Surrogate-model predictions

[estimated r2SCAN+rVV10] D03 LaMg3(100) on top of tetragonal Hf2Ge(101): work of separation = 2.2 J/m²